Surrogate-model predictions for real and hypothetical materials

Compound  Space group  System  Functional  Remark  Result
Y12Mg6Pb(100) slab  No. 204  -  ML-DFT-r2SCAN  -  surface energy 1.01 J m⁻²
Cs2Hf12N15  No. 12  -  ML-DFT-r2SCAN  -  formation energy -1.75 eV/atom
film of Ag(111) on In2Ge2O7(010)  -  -  ML-r²SCAN+rVV10  this method failed a lab check  interface separation energy 1.23 J m⁻²
Y4SnSbN  No. 63  -  ML-DFT-r2SCAN  -  formation energy -1.23 eV/atom
ZnZrN2(101) slab  No. 122  from the bulk band edges  ML-DFT-r2SCAN  -  VBM depth below vacuum 5.18 eV
CuZn(110)/fluorite-structured BaF2(110)  -  -  ML-r²SCAN+rVV10  this method failed a lab check  work of interfacial separation per unit area 0.39 J m⁻²
Ag2MgSiS4  No. 7  silver–magnesium anti-site defect pair, charge: 0  ML-DFT-r2SCAN  -  formation energy of a pair of neighbouring anti-site defects 0.41 eV
Sr2As2S5  No. 62  neutral S vacancy, S-rich  ML-r²SCAN+rVV10  -  defect formation energy 1.24 eV
BiOCl monolayer in contact with TaN(110)  -  -  ML-r²SCAN+rVV10 with HSE06 band edges  this method failed a lab check  φBn -0.07 eV
BaGe2 (barium digermanide)  No. 164  (01-13)-oriented surface  ML-r²SCAN+rVV10  -  work function Φ 3.17 eV
Ca4Co2Si3Rh3  No. 139  -  ML-DFT-r2SCAN  -  formation energy -0.65 eV/atom
CaRhB  P31m  (11-20) surface  ML-r²SCAN+rVV10  -  surface energy 1.41 J m⁻²